## BaPdSe [I4₁md, tetragonal]
ML-r²SCAN+rVV10 and r²SCAN results
largest thickness coupling k2: 0.66 %

## Nd₄FeOTe₆ [P6₃mc, hexagonal]
ML-r²SCAN and HSE06 results
largest thickness coupling k2: 1.28 %

## Ca2TiSnO6 [R3]
ML-r2SCAN meta-GGA results
largest thickness coupling k2: 14.20 %

## Li₅Tm₄Si₄O₁₆F [I4̄, tetragonal]
ML-r2SCAN meta-GGA results
largest thickness coupling k2: 0.19 %

## ordered Ba₀.₅Sr₀.₅CO₃ [P321, trigonal]
ML-r2SCAN meta-GGA results
largest thickness coupling k2: 0.00 %

## Zn₂ScAlO₅ [Ima2, orthorhombic]
ML-r2SCAN meta-GGA results
largest thickness coupling k2: 0.99 %

## Y₃MnAlSe₇ [P6₃, hexagonal]
ML-r²SCAN and HSE06 results
largest thickness coupling k2: 7.15 %

## Cs₂Ag₂ZrSe₄ [C222, orthorhombic]
ML-r²SCAN+rVV10 and r²SCAN results
largest thickness coupling k2: 0.06 %

## Ba2ScBO5 [Ima2]
ML-r2SCAN meta-GGA results
largest thickness coupling k2: 2.29 %

## Sr₄EuO(GaO₃)₃ [Cm, monoclinic]
ML-r²SCAN and HSE06 results
largest thickness coupling k2: 2.06 %

## Li₂MgIrS₄ [I4̄, tetragonal]
ML-r2SCAN meta-GGA results
largest thickness coupling k2: 0.83 %

## Ba8Ca8Nb7Cr8WO48 [Pc]
ML-r²SCAN+U and HSE06 results
largest thickness coupling k2: 0.26 %

## ordered Ba₀.₅Sr₀.₅S₀.₅Se₀.₅ [R3m, rhombohedral]
ML-r²SCAN+rVV10 and r²SCAN results
largest thickness coupling k2: 0.02 %

## ordered Cd₀.₅Hg₀.₅SiP₂ [I4̄, tetragonal]
ML-r2SCAN meta-GGA results
largest thickness coupling k2: 0.11 %

## Ag₃PTe₄ [Pmn2₁, orthorhombic]
ML-r²SCAN+rVV10 and r²SCAN results
largest thickness coupling k2: 0.81 %

## RaTiO3 [R3m]
ML-r2SCAN meta-GGA results
largest thickness coupling k2: 40.00 %

## layered perovskite Sr₂Nb₂O₇ [Cmc2₁, orthorhombic]
ML-r2SCAN meta-GGA results
largest thickness coupling k2: 12.82 %

## RbHTeOF₄ [P2₁, monoclinic]
ML-r2SCAN meta-GGA results
largest thickness coupling k2: 1.70 %

## Be₃WN₄ [I4̄2m, tetragonal]
ML-r2SCAN meta-GGA results
largest thickness coupling k2: 0.30 %

## Zn3HgS4 [Pmn21]
ML-r²SCAN+rVV10 and HSE06 results
largest thickness coupling k2: 0.89 %

## Mg4EuO(BO3)3 [Cm]
ML-r²SCAN and HSE06 results
largest thickness coupling k2: 6.03 %

## TiNb(AsO₄)₃ [R3c, rhombohedral]
ML-r2SCAN meta-GGA results
largest thickness coupling k2: 0.32 %

## Ag₂MgSnS₄ [P4̄2m, tetragonal]
ML-r2SCAN meta-GGA results
largest thickness coupling k2: 1.63 %

## LaNd₃Ga₄O₁₂ [Pm, monoclinic]
ML-r²SCAN and HSE06 results
largest thickness coupling k2: 0.10 %

## Na₉Mg₃Pa₃Se₂S₁₃ [Cc, monoclinic]
ML-r²SCAN+rVV10 and r²SCAN results
largest thickness coupling k2: 0.88 %

## Ca₃P₄ [Fdd2, orthorhombic]
ML-r2SCAN meta-GGA results
largest thickness coupling k2: 0.34 %

## ZnMnTeO₆ [P312, trigonal]
ML-r²SCAN+U and HSE06 results
largest thickness coupling k2: 0.10 %

## SrVNiH₄ [P2₁3, cubic]
ML-r2SCAN meta-GGA results
largest thickness coupling k2: 0.36 %

## Zn2Ag4Ge2Mo5S24 [Pna21]
ML-r2SCAN meta-GGA results
largest thickness coupling k2: 0.37 %

## BaGeSe₂ [Pm, monoclinic]
ML-r2SCAN meta-GGA results
largest thickness coupling k2: 1.19 %